Machine-learning estimates, not calculations

When the P6₃/mmc Cd(101̄0)/I4̄2d MgGeAs₂(100) interface is calculated with surrogate r²SCAN+rVV10 (remark: this method failed a lab check: work of separation), the work of separation (WoS) is 1.05 J m⁻².
We ran surrogate r²SCAN+rVV10 on P3121 GeO2(10-10) on I4/mmm Sr4As2O(101) and found that its work of separation (WoS) is 2.24 J m⁻².
When the Pm3̄m ThRh₃(110)/P6₃/mmc Cd(101̄1) interface is calculated with surrogate r²SCAN+rVV10, the work of separation (WoS) is 3.17 J m⁻².
We ran surrogate r²SCAN+rVV10 on Fm-3m Ag(111) on I-42d AgInSe2(110) (remark: this method failed a lab check: work of separation) and found that its work of separation (WoS) is 0.94 J m⁻².
We ran surrogate r²SCAN+rVV10 on the P6̄m2 MoP(101̄0)/Fm3̄m NaBr(100) interface (remark: this method failed a lab check: work of separation) and found that its work of separation (WoS) is 0.23 J m⁻².
We ran surrogate r²SCAN+rVV10 on the Pm3̄m CoAl(100)/Fd3̄m Si(100) interface (remark: this method failed a lab check: work of separation) and found that its work of separation (WoS) is 6.27 J m⁻².
When Fd-3m LiGa(111) on Pnma TlAgTe(001) is calculated with surrogate r²SCAN+rVV10 (remark: this method failed a lab check: work of separation), the work of separation (WoS) is 0.89 J m⁻².
When the Pm3̄m LaCd(100)/P4/mmm CuAu(001) interface is calculated with surrogate r²SCAN+rVV10, the work of separation (WoS) is 3.06 J m⁻².
When the Cmce Ba₅Sb₄(100)/Pnma BaCl₂(100) interface is calculated with surrogate r²SCAN+rVV10, the work of separation (WoS) is 0.79 J m⁻².
When the Pm3̄m NbIr₃(111)/Fd3̄m HfMo₂(111) interface is calculated with surrogate r²SCAN+rVV10, the work of separation (WoS) is 5.88 J m⁻².
We ran surrogate r²SCAN+rVV10 on the I4/mcm W₅Si₃(100)/Fm3̄m K₂PtCl₆(100) interface (remark: this method failed a lab check: work of separation) and found that its work of separation (WoS) is 1 J m⁻².
We ran surrogate r²SCAN+rVV10 on the Pm3̄m Pd₃Sn(110)/P4̄m2 AlInAs₂(112) [zincblende (110)] interface (remark: this method failed a lab check: work of separation) and found that its work of separation (WoS) is 2.29 J m⁻².
When the Cmcm TaB(010)/Fm3̄m ThSe(100) interface is calculated with surrogate r²SCAN+rVV10, the work of separation (WoS) is 2.56 J m⁻².
When Tl(0001) on HfO2(001) (tetragonal zirconia structure) is calculated with surrogate r²SCAN+rVV10 (remark: this method failed a lab check: a work of adhesion's change between two substrates), the interfacial cleavage energy is 0.46 J m⁻².
We ran surrogate r²SCAN+rVV10 on the Pm3̄m CoAl(110)/Fm3̄m Co₂FeAl(111) interface and found that its work of separation (WoS) is 3.78 J m⁻².
When the P6₃/mmc CuS(0001)/F4̄3m GaN(111)A interface is calculated with surrogate r²SCAN+rVV10 (remark: this method failed a lab check: work of separation), the work of separation (WoS) is 1.96 J m⁻².
We ran surrogate r²SCAN+rVV10 on P6/mmm ThNi2(0001) on R-3m RbTmO2(10-14) (remark: this method failed a lab check: work of separation) and found that its work of separation (WoS) is 1.47 J m⁻².
When Cd(0001) in contact with YAlO₃(100) (orthorhombic perovskite type) is calculated with surrogate r²SCAN+rVV10 (remark: this method failed a lab check: a work of adhesion's change between two substrates), the interfacial cleavage energy is 0.69 J m⁻².
When the P6₃/mmc Hf(0001)/P6/mmm LaGa₂(0001) interface is calculated with surrogate r²SCAN+rVV10, the work of separation (WoS) is 3.42 J m⁻².
When P63/mmc Ti3Al(0001) on P-6m2 WC(11-20) is calculated with surrogate r²SCAN+rVV10, the work of separation (WoS) is 5.79 J m⁻².
When P63/mmc Cd(10-11) on R-3m Bi(01-12) is calculated with surrogate r²SCAN+rVV10, the work of separation (WoS) is 0.86 J m⁻².
We ran surrogate r²SCAN+rVV10 on Fd-3m LiZn(100) on P63/mmc NiSb(10-11) and found that its work of separation (WoS) is 2.3 J m⁻².
When Pm-3m LuPd(100) on P63/mmc AuSn(10-11) is calculated with surrogate r²SCAN+rVV10, the work of separation (WoS) is 3.13 J m⁻².
We ran surrogate r²SCAN+rVV10 on the Im3̄m Ta(110)/C2/m Pt₃Si(101̄) interface and found that its work of separation (WoS) is 4.44 J m⁻².
When Fm-3m RbCl(110) on Cmcm Sr2Ta2O7(010) is calculated with surrogate r²SCAN+rVV10, the work of separation (WoS) is 0.53 J m⁻².
When the Pnma SrZnO₂(001)/R3̄c InF₃(011̄2) interface is calculated with surrogate r²SCAN+rVV10, the work of separation (WoS) is 1.96 J m⁻².
When the P4̄3m Cu₃TaTe₄(100)/F4̄3m ScNiSb(100) interface is calculated with surrogate r²SCAN+rVV10, the work of separation (WoS) is 1.58 J m⁻².
We ran surrogate r²SCAN+rVV10 on Pb(111) in contact with PbF₂(111) (fluorite type) (remark: this method failed a lab check: a work of adhesion's change between two substrates) and found that its interfacial cleavage energy is 0.41 J m⁻².
When Cmcm YGe3(010) on P63mc CdS(10-10) is calculated with surrogate r²SCAN+rVV10 (remark: this method failed a lab check: work of separation), the work of separation (WoS) is 1.29 J m⁻².
When Mo(110) in contact with HfN(110) (rock salt type) is calculated with surrogate r²SCAN+rVV10 (remark: this method has passed no lab check, and failed one on pairs that react), the interfacial cleavage energy is 4.18 J m⁻².
We ran surrogate r²SCAN+rVV10 on Sr(111) on YAlO3(010) (orthorhombic perovskite structure) (remark: this method failed a lab check: a work of adhesion's change between two substrates) and found that its interfacial cleavage energy is 2.39 J m⁻².
We ran surrogate r²SCAN+rVV10 on Ni(111) on ZnO(10−10) (wurtzite structure) (remark: this method failed a lab check: a work of adhesion's change between two substrates) and found that its interfacial cleavage energy is 1.97 J m⁻².